Learned estimates of DFT results (not simulated directly)

Y5Al2Ge (I4/mcm)
functional: ML-r2SCAN
plasma frequency: 1.85 eV

Ag5Au6In (Immm)
functional: ML-r2SCAN
plasma frequency: 7.77 eV

MgAg4PdRh2O9 (Cmmm)
functional: ML-r2SCAN+U
plasma frequency: 1.23 eV

Ca2Cu2Ga (C2/c)
functional: ML-r2SCAN
plasma frequency: 3.53 eV

Sr3Mg8Zn7InRh5 (P-3m1)
functional: ML-r2SCAN
plasma frequency: 4.03 eV

Nd2Ti2NbZn6Ga (C2)
functional: ML-r2SCAN
plasma frequency: 2.02 eV

CoPdGe (Pnma)
functional: ML-r2SCAN
plasma frequency: 2.65 eV

La4ZnTe3 (Cmmm)
functional: ML-r2SCAN
plasma frequency: 2.07 eV

Au2ZnSb (Pm-3m)
functional: ML-r2SCAN
plasma frequency: 8.78 eV

Sc3InSn3 (P21/m)
functional: ML-r2SCAN
plasma frequency: 2.67 eV

Ca3Mg11 (Immm)
functional: ML-r2SCAN
plasma frequency: 4.43 eV

SrMgAs3 (I-4m2)
functional: ML-r2SCAN
plasma frequency: 4.30 eV

BaZnPu2Sb4 (Cmcm)
functional: ML-r2SCAN
plasma frequency: 1.48 eV

ZrRhRu3 (P2/m)
functional: ML-r2SCAN
plasma frequency: 4.69 eV

Ti4CoC2 (Cmcm)
functional: ML-r2SCAN
plasma frequency: 2.57 eV

Ba2Mg2Sc3Fe3Ni6 (P63/mmc)
functional: ML-r2SCAN
plasma frequency: 2.14 eV